Every entry in this file is a machine-learned estimate of what the listed functional would return, not a calculated or measured result. Some random noise has been added.

With the estimated DFT (r2SCAN) functional, the bulk-to-interface segregation energy for the hydrogen interstitial at the interface between W (bcc) and Si (110) (remark: an idealized interface) works out to -1.1 eV.
Question: For one platinum atom in an interstitial position at the Si (100) face beneath a layer of NiAs₂ (relaxed from COD 9012572) (remark: an idealized interface), what is the segregation energy per atom (most stable interface position minus a position inside the semiconductor) in estimated DFT (r2SCAN)? Answer: about -1.56 eV.
Based on estimated DFT (r2SCAN), the bulk-to-interface segregation energy for substitutional aluminum at the buried interface of Er₅Si₃-covered SiGe (100) (remark: an idealized interface) is estimated at -1.2 eV.
Entry for beryllium at a site normally held by Si at an interface site in the V₃Ge/SiGe (110) stack (remark: an idealized interface): estimated DFT (r2SCAN) segregation energy (energy change on moving the dopant from inside the semiconductor to its most stable interface site) = -1.03 eV.
As for the Zn_Si substitutional defect at the interface of SiGe₃ (001) with an overlayer of amorphous Y₀.₈Ta₀.₂O₁.₇ (remark: an idealized interface; a learned potential made the glass), the minimum segregation energy (interface minus semiconductor interior, at the most favourable site) with estimated DFT (r2SCAN) comes out at -0.34 eV.
With exchange and correlation described by estimated DFT (r2SCAN), the interface segregation energy (lowest-energy interface site minus semiconductor bulk site) for a substitutional nitrogen atom at the interface of SiGe (110) with an overlayer of ZrSi₂ (remark: an idealized interface) is about -2.7 eV.
The predicted solute segregation energy (energy with the dopant at its preferred interface site less that with it in the semiconductor) for an extra niobium atom between lattice sites located at the Si (110)/GdSi (FeB type) boundary (remark: an idealized interface), using estimated DFT (r2SCAN), is about -1.9 eV.
The segregation energy (dopant energy at the best interface site minus that inside the semiconductor) obtained with estimated DFT (r2SCAN) for a single chromium interstitial at the interface that SiGe (100) forms with amorphous La₀.₆Sc₀.₄O₁.₅ (remark: an idealized interface; a learned potential made the glass) is -0.7 eV.
If estimated DFT (r2SCAN) is used for the YRh₂/Si (100) heterointerface hosting the hafnium interstitial (remark: an idealized interface), the resulting dopant segregation energy is about -2.5 eV.
